Output of a DFT surrogate for known or invented materials (not first-principles results)

Task: estimate the ML-r2SCAN result for the erbium aluminum germanide ErAlGe (Cmcm, no. 63).
Answer: incompressibility 90 GPa

Q: What does ML-r2SCAN+U give for the yttrium iron scandium oxide YFeSc$_{2}$O$_{6}$ (Ibca, no. 73)?
A: The incompressibility is 171 GPa.

Q: What does ML-r2SCAN give for AgGa$_{3}$As$_{2}$Te$_{2}$ (P-4m2, no. 115)?
A: The incompressibility is 57 GPa.

Q: What does ML-r2SCAN give for TeV$_{4}$Ru$_{5}$ (P4/mmm, no. 123)?
A: The incompressibility is 210 GPa.

Task: estimate the ML-r2SCAN+U+rVV10 result for the aluminum chromium tin oxide AlCrSnO$_{6}$ (P4$_{2}$nm, no. 102).
Answer: incompressibility 224 GPa

Task: estimate the ML-r2SCAN result for Ti$_{5}$TeO$_{12}$ (P4$_{2}$/nmc, no. 137).
Answer: incompressibility 189 GPa

Task: estimate the ML-r2SCAN result for the tantalum titanium manganese carbide Ta$_{2}$Ti$_{3}$Mn$_{2}$C$_{5}$ (Amm2, no. 38).
Answer: incompressibility 213 GPa

Q: What does ML-r2SCAN give for Ti2Al2Gd4Cd2LiKO16 (Cmm2, no. 35)?
A: The incompressibility is 131 GPa.